compound; space group; theory; estimated energy gap [eV]
Sr2PbB6O12; R-3c; ML-HSE06; 5.63